tetragonal Zn8TeSe2S5 in P-4 / ML-DFT-r2SCAN / elastic constant C66: 34.6 GPa